# Machine-learning estimates for real and hypothetical materials

ML-r²SCAN gives amorphous Co0.73Ta0.27 (remark: a learned potential made the glass) a density ρ of 12.09 g/cm^3. ML-DD-RSH-CAM predicts that N replacing P (NP) in Zn7P10 (Fdd2) (remark: further charges may be stable) has an acceptor level (0/-1) above Ev of 1.87 eV. ML-r²SCAN+D3 gives amorphous S0.63As0.23Si0.14 (remark: a learned potential made the glass) a predicted Eg excluding tail states of 2.45 eV. ML-r²SCAN gives Ba11LaSi4Se10 (P21/m) a formation energy per atom of -1.87 eV per atom. ML-r²SCAN gives Ti8Rh23Sb (P4/mmm) a G-modulus of 131 GPa. ML-r²SCAN with HSE06 band edges gives Ni2B/Si (100) (remark: this method failed a lab check) an Ec − EF at the interface of 0.56 eV. ML-r²SCAN gives a crystalline MoN/a-HfSiO4 stack (remark: a learned potential made the glass) an unrelaxed work of separation of 1.39 J m-2. ML-r²SCAN and r²SCAN+rVV10 predicts that Mg3Te2S (Cc) has an electronic contribution to the dielectric constant of 4.71.